# Neural-network predictions (not simulated directly)

film of ZrAg on β-Ga2O3(001) by ML-r²SCAN with HSE06 band edges (remark: this method failed a lab check) → n-type barrier height -0.1 eV
Be2Co (space group No. 191), (10-12) surface by ML-r²SCAN → work function 4.5 eV